{"formula": "ZrSr7Te7Se21O2", "sg": "P21/m", "xc": "ML-DFT-r2SCAN", "remark": "without LO-TO splitting", "highest zone-center phonon frequency [cm⁻¹]": 505}
{"formula": "Y11Ga20CrO48", "sg": "C2", "xc": "ML-DFT-r2SCAN", "remark": "without LO-TO splitting", "highest zone-center phonon frequency [cm⁻¹]": 743}
{"formula": "V2CoSe4", "sg": "C2/m", "xc": "ML-DFT-r2SCAN", "remark": "without LO-TO splitting", "highest zone-center phonon frequency [cm⁻¹]": 290}
{"formula": "Ca6SbAs2I3", "sg": "P23", "xc": "ML-r²SCAN+rVV10", "remark": "without LO-TO splitting", "highest zone-center phonon frequency [cm⁻¹]": 238}